A fitted model's guesses for materials that may not exist (not calculations).

[ML-r2SCAN+rVV10 with HSE06 band edges] hexagonal tantalum disulfide (0001)/orthorhombic V2MoO8 (010) (remark: this method failed a lab check): n-type Schottky barrier height = 0.40 eV
[ML-r2SCAN on a learned potential's paths] TiPd2V3 (P4/mmm, no. 123), Ti vacancy diffusion, path: the easiest: migration energy ΔE_m = 0.93 eV
[ML-r²SCAN] a-SiO2–Zr3Pd interface (remark: a learned potential made the glass; this method failed a lab check): gate electrode EWF = 3.71 eV
[ML-r2SCAN with HSE06 band edges] Na3AsS4 (I-42m, no. 121), Na vacancy defect, at the defect's most favorable μ limit (remark: further charges may be stable): energy of defect formation with the Fermi level at the gap centre = 0.40 eV